ML-r²SCAN predicts that ErAl3(BO3)4 (R32) has an ε∞ of 3.08.
ML-HSE06 + SOC predicts that the Al0.375Ga0.625As0.5Sb0.5–In0.25Al0.75P0.4375Sb0.5625 heterointerface grown on InAs(001) (remark: this method failed a lab check) has a VBO (Al0.375Ga0.625As0.5Sb0.5 − In0.25Al0.75P0.4375Sb0.5625) of 0.26 eV.
ML-r²SCAN gives amorphous Ni0.61Hf0.29Si0.1 alloy (remark: a learned potential made the glass; the modulus is about 15% above a fully relaxed glass's) a Young modulus of 125 GPa.
ML-r²SCAN predicts that a neutral C vacancy in Ti4AgC3 (P63/mmc) (C-rich) has a formation energy of 2.10 eV.